ML-DFT (r2SCAN) predicts that a-TeSnZnLaOx (Te:Sn:Zn:La = 37:23:20:20) (remark: a learned potential made the glass) has a static dielectric constant of 17.